amorphous Al₀.₅₇Mg₀.₁₇Si₀.₁₅Zr₀.₁₁Ox by ML-r2SCAN+rVV10 (remark: a learned potential made the glass) → elastic modulus (E) 129 GPa
orthorhombic GaIn₄Sb₅ [Amm2] by ML-r2SCAN+rVV10 → average lattice thermal conductivity κL at room temperature without isotope scattering (Boltzmann transport equation, r2SCAN) 10.1 W m-1 K-1
tetragonal Ti₈IrTaO₂₀ [I4̄], (102) face by ML-DFT-r2SCAN → VBM depth below vacuum 5.98 eV
trigonal titanium disulfide (0001) grown on monoclinic zirconium triselenide (001) by ML-r2SCAN+rVV10 (remark: this method failed a lab check) → ideal work of separation 0.29 J/m²
monoclinic Na₃GeSe₃ [P2₁/c] by ML-r2SCAN+rVV10 → effective mass (holes) 1.56 m₀
hexagonal CuGa [P6̄m2] by ML-DFT-r2SCAN → bulk modulus B 115 GPa
BaEu6I9Br5 [P21/c] by ML-r2SCAN+rVV10 → me* 0.77 m₀
crystalline NbVN₂ gate electrode on a-Al₂O₃ by ML-DFT-r2SCAN (remark: a learned potential made the glass; this method failed a lab check) → effective metal work function 3.54 eV
orthorhombic Cs₅InTe₄ [I222] by ML-r2SCAN+rVV10 → estimated energy gap 2.11 eV
cubic LaYNi₄ [F4̄3m] by ML-DFT-r2SCAN → estimated energy gap 0.00 eV
YMg6Ni6 [Immm], (100) surface by ML-DFT-r2SCAN → work function φ 3.76 eV
Fe3Ru on amorphous ZrO2 by ML-DFT-r2SCAN (remark: a learned potential made the glass; this method failed a lab check) → effective metal work function 4.38 eV
orthorhombic BaEuO₂Cl [Cmcm], (041) face by ML-DFT-r2SCAN → VBM depth below vacuum 4.01 eV
Ru(0001) on SiO2(0001) (quartz structure) by ML-r2SCAN+rVV10 (remark: this method failed a lab check) → ideal work of separation 0.37 J/m²
rhombohedral Y₂MgSnO₆ [R3], (101̄7) face by ML-DFT-r2SCAN → VBM depth below vacuum 5.69 eV
Fm-3m NaBr(100) on F-43m BeS(110), fit 2 by ML-r2SCAN+rVV10 with HSE06 band edges → valence band lineup (NaBr measured from BeS) -0.43 eV
orthorhombic MgFe₃O₅ [Cmcm], (130) face, from the bulk band edges by ML-r2SCAN+U → VBM depth below vacuum 4.20 eV
rhombohedral LiIn₇GaAg₇S₁₆ [R3c] by ML-DFT-HSE06 → ε_inf 6.45
orthorhombic K₂PtAs [Cmcm] by ML-DFT-r2SCAN → shear modulus 12.1 GPa
rhombohedral Li₆Ti₃Si₃B₃C₂ [R3̄m] by ML-DFT-PBEsol → estimated energy gap 0.00 eV
orthorhombic CdMg₄Se₄S [Imm2], substitutional Fe on the Cd site by ML-DD-RSH-CAM (remark: further charges may be stable) → (+/0) defect level above the top of the valence band 1.31 eV
cubic Sc₂W₃O₁₂ [P2₁3] by ML-DFT-HSE06 → estimated energy gap 5.99 eV
tetragonal Tl₂SrTiS₄ [I4̄2m], neutral S vacancy, S-rich by ML-r2SCAN+D4 → formation energy 3.68 eV
rhombohedral LiCa₃SbO₆ [R3̄c] by ML-DFT-r2SCAN → ε_inf 3.41